Q: What does ML-r2SCAN+U and HSE06 give for double perovskite Ti2MnCaO6 in P4_2mc?
A: The effective d33 along the optimum direction is 23.1 pC/N.

Q: What does ML-r2SCAN give for Ag3TaSe4 in P-43m?
A: The effective d33 along the optimum direction is 5.9 pC/N.

Q: What does ML-r2SCAN+rVV10 and r2SCAN give for orthorhombic Cu9Ga2P3Se6S8 in Fmm2?
A: The effective d33 along the optimum direction is 1.3 pC/N.

Task: estimate the ML-r2SCAN result for rhombohedral Y4Ra3O9 in R32.
Answer: effective d33 along the optimum direction 0.7 pC/N